Estimated by a model fitted to DFT

{"formula": "Cmmm Ta5B6(010) on P-3m1 SnS2(0001)", "xc": "surrogate r2SCAN+rVV10", "remark": "this method failed a lab check: work of separation", "work of separation [J m⁻²]": 2}
{"formula": "tetragonal ThOSe(001) deposited on orthorhombic FeAs2(101)", "xc": "surrogate r2SCAN+rVV10", "work of separation [J m⁻²]": 1.1}